Surrogate-model predictions.

With ML-r2SCAN+rVV10, we obtain for hexagonal tantalum diboride (10-11) on top of tetragonal yttrium tetraboride (001) (remark: this method failed a lab check) an ideal work of separation (W_sep) of 3.0 J m⁻².

With ML-r²SCAN, we obtain for Cd5In2S8 (C2) a high-frequency dielectric constant ε_∞ (r2SCAN) of 5.5.

With ML-r2SCAN with HSE06 band edges, we obtain for F on O's site in AgAlO2 (P63/mmc) (remark: further charges may be stable) a transition level ε(0/+1) measured from the VBM of 2.7 eV.

Calculations on amorphous Ga11Sb9Te23Se57 with ML-r2SCAN+D3 (remark: a learned potential made the glass) yield a formation energy E_f of -0.2 eV atom⁻¹.

Calculations on amorphous Sc–Al–La–O–N (23.3 at.% Sc, 12.7 at.% Al, 4.9 at.% La, 54.3 at.% O and 4.7 at.% N) with ML-r²SCAN (remark: a learned potential made the glass) yield an estimated bandgap with tail states of 3.4 eV.

Calculations on AlFe3Pb4Se8F4 (C2/m) with ML-HSE yield an estimated band-gap energy of 0.9 eV.

Calculations on SrMoS4 (Fddd) with ML-r²SCAN yield a static relative permittivity of 9.

With ML-HSE06 + spin-orbit coupling, we obtain for the junction between Ga0.5625In0.4375As and Hg0.125Zn0.375Cd0.5Se0.5625Te0.4375 on InP(001) (remark: this method failed a lab check) a conduction band step from In0.4375Ga0.5625As to Hg0.125Zn0.375Cd0.5Se0.5625Te0.4375 of 0.3 eV.

Calculations on a-TeO2-Al2O3-TiO2 (molar ratio 71.8:17.6:10.6) with an ML model of a learned potential yield a density of 4.2 g/cm3.

With ML-r2SCAN with HSE06's shift, we obtain for a-Ta2O5-Y2O3 (molar ratio 64:36) (remark: a learned potential made the glass; this method failed a lab check) an estimated Tauc optical gap of 4.9 eV.

Calculations on β-AlIn0.25Ga0.75O3/β-Al1.5Ga0.5O3 on β-Ga2O3(001) with an ML model of a dielectric-dependent hybrid + spin-orbit coupling (remark: this method failed a lab check) yield a conduction band step from β-AlIn0.25Ga0.75O3 to β-Al1.5Ga0.5O3 of 0.7 eV.

Calculations on InSi3AgS6 (P321) (T = 300 K) with ML-r2SCAN+rVV10 yield an isotope-pure lattice thermal conductivity (LTC) of 1.2 W/m·K.

With ML-r²SCAN, we obtain for Rh9Au2Sb (C2) an estimated band-gap energy of 0.0 eV.

With ML-r2SCAN+rVV10, we obtain for HfSBr(001) surface (Pmmn) a workfunction of 4.6 eV.

Calculations on a-Ta2O5-ZrO2-PbO (molar ratio 56.2:23.4:20.3) with ML-r2SCAN+rVV10 (remark: a learned potential made the glass) yield a density of 7.5 g/cm3.

With an ML model of a dielectric-dependent hybrid + spin-orbit coupling, we obtain for SrZr0.75Hf0.25O3/La0.5Bi0.5In0.5Y0.5O3 on PbSnO3(001) (remark: this method failed a lab check) a conduction band step from SrZr0.75Hf0.25O3 to La0.5Bi0.5In0.5Y0.5O3 of -0.7 eV.